Estimates, from a fitted model

The ML-estimated c-axis lattice constant of LiGe4Ir (I4/mcm, no. 140) is 0.878 nm.

Table 1. Selected properties of Mg2YbAs2 (P-3m1, no. 164). ML-estimated c-axis length: 6.60 Å